A fitted model's guesses for known or invented materials (not calculations).

| crystal | method | remark | conduction-band edge of the second layer above that of the first layer [eV] |
|---|---|---|---|
| β-(In<sub>x</sub>Ga<sub>1−x</sub>)<sub>2</sub>O<sub>3</sub> (x = 0.25)/β-(In<sub>x</sub>Ga<sub>1−x</sub>)<sub>2</sub>O<sub>3</sub> (x = 0.125) heterojunction grown on β-Al<sub>1.5</sub>Ga<sub>0.5</sub>O<sub>3</sub>(−201) | an ML model of a dielectric-dependent hybrid + spin-orbit coupling | this method failed a lab check | 0.2 |
| LaLuO<sub>3</sub>/LaGa<sub>x</sub>In<sub>1−x</sub>O<sub>3</sub> (x = 0.5) heterojunction grown on LaLuO<sub>3</sub>(001) | an ML model of a dielectric-dependent hybrid + spin-orbit coupling | this method failed a lab check | -2.1 |
| KTaO3/LaSc0.25Lu0.75O3 on KNbO3(001) | an ML model of a dielectric-dependent hybrid + spin-orbit coupling | this method failed a lab check | 3.2 |
| BaSn<sub>x</sub>Ti<sub>1−x</sub>O<sub>3</sub> (x = 0.25)/KTa<sub>x</sub>Nb<sub>1−x</sub>O<sub>3</sub> (x = 0.25) heterojunction grown on SrSn<sub>0.5</sub>Ti<sub>0.5</sub>O<sub>3</sub>(001) | an ML model of a dielectric-dependent hybrid + spin-orbit coupling | this method failed a lab check | -0.4 |
| Ca<sub>x</sub>Pb<sub>1−x</sub>TiO<sub>3</sub> (x = 0.5)/PbTiO<sub>3</sub> heterojunction grown on Sr<sub>0.5</sub>Pb<sub>0.5</sub>TiO<sub>3</sub>(001) | an ML model of a dielectric-dependent hybrid + spin-orbit coupling | this method failed a lab check | -0.1 |
| La<sub>x</sub>Bi<sub>1−x</sub>LuO<sub>3</sub> (x = 0.5)/Na<sub>0.5</sub>Ag<sub>0.5</sub>Nb<sub>0.25</sub>Sb<sub>0.75</sub>O<sub>3</sub> heterojunction grown on SrTiO<sub>3</sub>(001) | an ML model of a dielectric-dependent hybrid + spin-orbit coupling | this method failed a lab check | -1.9 |
| La<sub>0.5</sub>Y<sub>0.5</sub>Al<sub>0.5</sub>Sc<sub>0.5</sub>O<sub>3</sub>/BiScO<sub>3</sub> heterojunction grown on AgTa<sub>0.25</sub>Nb<sub>0.75</sub>O<sub>3</sub>(001) | an ML model of a dielectric-dependent hybrid + spin-orbit coupling | this method failed a lab check | -2.0 |
| SrTiO3/SrSn0.25Ti0.75O3 on Sr0.5Pb0.5HfO3(001) | an ML model of a dielectric-dependent hybrid + spin-orbit coupling | this method failed a lab check | 0.0 |
| KNbO<sub>3</sub>/SrZr<sub>x</sub>Hf<sub>1−x</sub>O<sub>3</sub> (x = 0.5) heterojunction grown on PbHf<sub>0.75</sub>Ti<sub>0.25</sub>O<sub>3</sub>(001) | an ML model of a dielectric-dependent hybrid + spin-orbit coupling | this method failed a lab check | 2.7 |
| CaSn<sub>x</sub>Ge<sub>1−x</sub>O<sub>3</sub> (x = 0.75)/KTaO<sub>3</sub> heterojunction grown on SrTiO<sub>3</sub>(001) | an ML model of a dielectric-dependent hybrid + spin-orbit coupling | this method failed a lab check | -0.7 |
| BaTiO<sub>3</sub>/Ba<sub>x</sub>Sr<sub>1−x</sub>TiO<sub>3</sub> (x = 0.5) heterojunction grown on SrZr<sub>0.75</sub>Ti<sub>0.25</sub>O<sub>3</sub>(001) | an ML model of a dielectric-dependent hybrid + spin-orbit coupling | this method failed a lab check | 0.1 |
| LaAl<sub>x</sub>Ga<sub>1−x</sub>O<sub>3</sub> (x = 0.75)/CaSnO<sub>3</sub> heterojunction grown on NdScO<sub>3</sub>(001) | an ML model of a dielectric-dependent hybrid + spin-orbit coupling | this method failed a lab check | -1.5 |
| Ca<sub>0.5</sub>Pb<sub>0.5</sub>Sn<sub>0.75</sub>Ti<sub>0.25</sub>O<sub>3</sub>/KTa<sub>x</sub>Nb<sub>1−x</sub>O<sub>3</sub> (x = 0.5) heterojunction grown on Ba<sub>0.5</sub>Sr<sub>0.5</sub>HfO<sub>3</sub>(001) | an ML model of a dielectric-dependent hybrid + spin-orbit coupling | this method failed a lab check | -1.0 |
| LaIn<sub>x</sub>Lu<sub>1−x</sub>O<sub>3</sub> (x = 0.25)/KTaO<sub>3</sub> heterojunction grown on KNbO<sub>3</sub>(001) | an ML model of a dielectric-dependent hybrid + spin-orbit coupling | this method failed a lab check | -2.8 |
| KTaO<sub>3</sub>/NaSbO<sub>3</sub> heterojunction grown on SrTiO<sub>3</sub>(001) | an ML model of a dielectric-dependent hybrid + spin-orbit coupling | this method failed a lab check | -1.0 |
| KTaO3/BaSnO3 on KTaO3(001) | an ML model of a dielectric-dependent hybrid + spin-orbit coupling | this method failed a lab check | -0.4 |
| LaAl<sub>x</sub>Lu<sub>1−x</sub>O<sub>3</sub> (x = 0.25)/Ca<sub>x</sub>Pb<sub>1−x</sub>SnO<sub>3</sub> (x = 0.5) heterojunction grown on KSbO<sub>3</sub>(001) | an ML model of a dielectric-dependent hybrid + spin-orbit coupling | this method failed a lab check | -2.7 |
| PbSnO<sub>3</sub>/PbHf<sub>x</sub>Sn<sub>1−x</sub>O<sub>3</sub> (x = 0.25) heterojunction grown on SrHfO<sub>3</sub>(001) | an ML model of a dielectric-dependent hybrid + spin-orbit coupling | this method failed a lab check | 0.6 |
| PbHf<sub>x</sub>Ti<sub>1−x</sub>O<sub>3</sub> (x = 0.75)/KTaO<sub>3</sub> heterojunction grown on PbZr<sub>0.5</sub>Ti<sub>0.5</sub>O<sub>3</sub>(001) | an ML model of a dielectric-dependent hybrid + spin-orbit coupling | this method failed a lab check | -0.4 |
| BiGaO<sub>3</sub>/K<sub>x</sub>Na<sub>1−x</sub>TaO<sub>3</sub> (x = 0.5) heterojunction grown on SrTiO<sub>3</sub>(001) | an ML model of a dielectric-dependent hybrid + spin-orbit coupling | this method failed a lab check | -0.1 |
| PbTiO<sub>3</sub>/Ba<sub>x</sub>Pb<sub>1−x</sub>TiO<sub>3</sub> (x = 0.5) heterojunction grown on SrZr<sub>0.25</sub>Hf<sub>0.75</sub>O<sub>3</sub>(001) | an ML model of a dielectric-dependent hybrid + spin-orbit coupling | this method failed a lab check | 0.0 |
| K<sub>x</sub>Ag<sub>1−x</sub>NbO<sub>3</sub> (x = 0.5)/SrHfO<sub>3</sub> heterojunction grown on K<sub>0.5</sub>Ag<sub>0.5</sub>SbO<sub>3</sub>(001) | an ML model of a dielectric-dependent hybrid + spin-orbit coupling | this method failed a lab check | 3.0 |
| β-AlIn<sub>x</sub>Ga<sub>1−x</sub>O<sub>3</sub> (x = 0.25)/β-Al<sub>0.5</sub>In<sub>0.25</sub>Ga<sub>1.25</sub>O<sub>3</sub> heterojunction grown on β-AlIn<sub>0.25</sub>Ga<sub>0.75</sub>O<sub>3</sub>(001) | an ML model of a dielectric-dependent hybrid + spin-orbit coupling | this method failed a lab check | -0.3 |
| BiAl0.5Sc0.5O3/Ba0.5Ca0.5Hf0.25Ti0.75O3 on SmScO3(001) | an ML model of a dielectric-dependent hybrid + spin-orbit coupling | this method failed a lab check | -0.5 |